Estimated by a model fitted to DFT

According to surrogate HSE06, the first-neighbour pair formed by the Ni-on-Zn substitution and Lu occupying one Zn site in wurtzite ZnO (P63mc) has a binding energy (positive if they attract) (Lu_Zn(+1) + Ni_Zn(0) → Lu_Zn–Ni_Zn(+1)) of -0.02 eV.
At the estimated HSE06 level, a pair made of a vanadium interstitial defect and C on a lattice site in Ge (remark: shallow levels aren't counted) shows a transition level ε(+/2+) measured from the VBM of 0.16 eV.
At the estimated HSE06 level, the first-neighbour pair formed by Mn on the Al sublattice and the Mo-on-Al substitution in wurtzite AlN (remark: shallow levels aren't counted) shows a +3/+2 level, VBM-referenced of 0.59 eV.
At the estimated HSE06 level, S substituting for N adjacent to a single F atom replacing N in bulk hexagonal BN shows a binding energy (positive if they attract) (F_N(0) + S_N(+1) → F_N–S_N(+1)) of 0.88 eV.
According to surrogate HSE06, Sb on the Si sublattice and Ag substituting for Si on neighbouring sites in silicon (remark: shallow levels aren't counted) has a +1/0 level relative to the VBM of 0.35 eV.
According to ML-estimated HSE06, the C_i defect adjacent to the N_O substitutional defect in θ-Al2O3 (C2/m) has a complex binding energy, N_O(0) + C_i(+1) → N_O–C_i(+1) of 2.75 eV.
According to surrogate HSE06, a complex of F substituting for O and an extra, interstitial Li atom in alpha-BeO has a pair binding energy (F_O(+1) + Li_i(+1) → F_O–Li_i(+2)) of -0.96 eV.
At the ML-r2SCAN level, the Zn interstitial carrying total charge +2 in β-Si3N4 shows a migration enthalpy of 0.06 eV.
At the ML-predicted HSE06 level, interstitial Mn next to interstitial O in hexagonal La2O3 (remark: shallow levels aren't counted) shows a transition level above valence band (+2/+1) of 1.82 eV.
According to ML-estimated HSE06, a single N interstitial directly beside the F_i defect in α-GaN (remark: shallow levels aren't counted) has a E_C − ε(+1/0) of 2.08 eV.
At the ML-predicted HSE06 level, interstitial N immediately neighbouring a single Ge atom replacing Zr in Hf0.5Zr0.5O2 in hafnia's polar orthorhombic form, with Hf and Zr in alternate (001) planes shows a binding energy (positive if they attract) (Fermi level at the conduction band's bottom) of -1.31 eV.
At the ML-predicted HSE06 level, Sc on Ga's site next to interstitial Cu in β-Ga2O3 shows a stabilization energy of the pair in Sc_Ga(0) + Cu_i(-1) → Sc_Ga–Cu_i(-1) of 0.34 eV.
At the ML-estimated HSE06 level, Lu on Ga's site next to N on P's site in zinc-blende GaP shows a complex binding energy, Lu_Ga(0) + N_P(0) → Lu_Ga–N_P(0) of 0.54 eV.
At the surrogate HSE06 level, Te_O with a neighbouring V_O with charge +2 in polar orthorhombic HfO2 shows a migration barrier of 2.32 eV.
According to ML-estimated r2SCAN, Pt migration by the vacancy mechanism in C (Fd-3m) (diamond-cubic, on C's site, paired with a vacancy of C, charge 0) has an energy barrier for diffusion (excluding formation) of 8.76 eV.
According to ML-r2SCAN, the Pt interstitial carrying total charge +2 in rock-salt MgO has an activation energy for migration of 1.26 eV.
According to estimated HSE06, the I_O-F_i pair in InGaZnO4 (P2/m) (an ordered alloy) has a binding energy (positive if they attract) (Fermi level at the conduction band's bottom) of 0.94 eV.
At the ML-predicted HSE06 level, vacancy-mediated Nb diffusion in ZrO2 (P42/nmc) (tetragonal, on Zr's site, paired with a vacancy of Zr, charge -3) shows a hopping barrier for long-range diffusion of 3.43 eV.
At the estimated HSE06 level, P at an O site beside C at an O site in rutile GeO2 (P42/mnm) shows a complex binding energy for total charge +5 of 2.7 eV.
At the estimated HSE06 level, a complex of an As_C substitution and a P_Si substitution in 4H-SiC shows a neutral complex dissociation energy of 0.77 eV.
According to ML-HSE06, the F_O-Hf_Zr complex in zircon-type ZrSiO4 (remark: shallow levels aren't counted) has an energy of the +1/-1 transition above the valence band top of 5.34 eV.
At the ML-estimated HSE06 level, an extra Cu atom between lattice sites in the first coordination shell of an empty O lattice site in α-quartz SiO2 shows a pair binding energy (v_O(+2) + Cu_i(+1) → v_O–Cu_i(+3)) of -1.45 eV.
At the ML-HSE06 level, the Se-on-O substitution immediately neighbouring the Ta-on-Sn substitution in rutile SnO2 shows a binding energy for E_F pinned at the valence band's top of -0.88 eV.
According to surrogate HSE06, the nearest-neighbour configuration of Fe at an interstitial site and Mg at a site normally held by In in zinc-blende InP (F-43m) (remark: shallow levels aren't counted) has a ε(0/-1) − E_V of 1.35 eV.
At the ML-predicted r2SCAN level, interstitial H in the -1 charge state in zinc-blende ZnTe shows a migration enthalpy of 0.86 eV.
At the estimated r2SCAN level, Ge on Zr moving with a neighbouring V_Zr in ZrN (rock-salt) shows a kinetic barrier to long-range diffusion of 3.5 eV.
According to ML-estimated HSE06, Ti in interstitial configuration in the +3 charge state in HfSiO4 (I41/amd) (zircon-type) has a diffusion barrier of 0.62 eV.
At the ML-HSE06 level, Na on the Ti sublattice as a nearest neighbour of a vacancy on the O sublattice in rutile TiO2 (remark: shallow levels aren't counted) shows a +1/-1 level below the conduction band minimum of 2.6 eV.
According to estimated HSE06, the S_O-H_i pair in cubic Y2O3 (Ia-3) (remark: shallow levels aren't counted) has a +1/-1 thermodynamic level below the CBM of 2.08 eV.
At the ML-estimated HSE06 level, Br occupying one As site directly beside Si at a site normally held by B in zinc-blende BAs (remark: shallow levels aren't counted) shows a +1/0 ionization level above the VBM of 1.67 eV.
According to estimated r2SCAN, F on As moving with a neighbouring V_As [+1] in AlAs (F-43m) (zinc-blende) has a migration barrier of 2.54 eV.
At the ML-predicted HSE06 level, Zn on the Ga sublattice next to W at a site normally held by Ga in CuAu-type InGaAs2 (an ordered alloy) shows a defect-pair binding energy for W_Ga(+2) + Zn_Ga(-1) → W_Ga–Zn_Ga(+1) of 0.49 eV.